ML-r²SCAN+rVV10 predicts that the (0001) surface of MgZnTeSe (R3m) (from the bulk band edges) has an ionization potential (IP) of 5.90 eV.
ML-r²SCAN predicts that the (001) face of tetragonal Nb5Ge3 has a surface energy of 2.07 J/m^2.
ML-r²SCAN gives YHfZr6Cu8 (#1) a plasma energy of 2.51 eV.
ML-r²SCAN with HSE06 band edges predicts that chlorine at the selenium position in CdAl4As4Se (#160) (in the growth regime where the defect forms most readily) (remark: further charges may be stable) has a defect formation energy at mid-gap of 0.62 eV.
ML-r²SCAN gives Hf5Ta3Bi3Se7 (#193) a predicted bandgap of 0.00 eV.
ML-HSE predicts that Rb3Tl2F5 (C2/m) has a predicted bandgap of 4.55 eV.
ML-r²SCAN+rVV10 with HSE06 band edges gives P-3m1 Nd2O2Se(0001) on I-42d SiO2(100) (remark: 4f levels left out) a valence band lineup (Nd2O2Se measured from SiO2) of 3.42 eV.
ML-r²SCAN+rVV10 predicts that Hf3Se4 (P63/m) has a predicted bandgap of 0.00 eV.
ML-r²SCAN gives Cs3ScP2 (C2/c) a directionally averaged lattice thermal conductivity κl at 300 K for a monoisotopic composition (Peierls–Boltzmann equation, r2SCAN) of 0.54 W/(m·K).
ML-r²SCAN with HSE06 band edges predicts that carbon at the phosphorus position in BeCdSi2P4 (#82) (remark: further charges may be stable) has an acceptor ionization energy (0/−1) of 0.07 eV.
ML-r²SCAN predicts that Sr2Zr2Sb8TeMo (#38) has a plasma energy of 3.17 eV.
ML-r²SCAN gives the (10-10) surface of Bi2Te3 (P-3c1) a surface energy of 0.28 J/m^2.
ML-r²SCAN+rVV10 with HSE06 band edges gives interstitial fluorine in MgZn2Se3 (#9) (in the growth regime where the defect forms most readily) (remark: further charges may be stable) a defect formation energy at mid-gap of 1.15 eV.
ML-r²SCAN+rVV10 and HSE06 gives NaMo2S2O6F6 (#2) an ε_inf of 2.52.
ML-r²SCAN+rVV10 gives amorphous silicon zinc oxynitride (Si0.8Zn0.2O0.919N0.587) (remark: a learned potential made the glass) a mass density of 3.02 g/cm3.
ML-r²SCAN+rVV10 with HSE06 band edges gives a film of zinc-blende ZnTe(111)B on cubic CdTe(110) a valence band lineup (ZnTe measured from CdTe) of 0.23 eV.